Approximate values from a learned model (not simulated directly):

Within ML-HSE06 hybrid DFT, the (221) surface of Sr2VO(PO4)2 in Cc (from the bulk band edges) is found to have a valence band maximum below the vacuum level of 7.2 eV. Within ML-r²SCAN+U, the SrCo2(PO4)2 (010) surface in P-1 (from the bulk band edges) is found to have a valence band maximum below the vacuum level of 6.6 eV.